Surrogate-model predictions

wurtzite GaN (P63mc), Ge on Ga's site next to interstitial Cl | estimated hybrid DFT (HSE06) | binding energy Eb (positive = bound) for (Ge_{Ga}-Clᵢ)⁺ formed from Ge_{Ga}⁺ + Clᵢ⁰: 0.07 eV
polar orthorhombic HfO₂ (#29), Agᵢ migration, q = +2 | ML-estimated hybrid DFT (HSE06) | migration barrier: 1.83 eV
A-La₂O₃, F on the O site paired with K in an interstitial position (F_{O}–Kᵢ) | surrogate hybrid DFT (HSE06) (remark: shallow levels aren't counted) | (2+/0) transition level above the valence band: 4.76 eV
α-Al2O3 (R-3c), C on O's site next to interstitial F | surrogate hybrid DFT (HSE06) (remark: shallow levels aren't counted) | (2−/3−) triple acceptor level above the valence band: 5.35 eV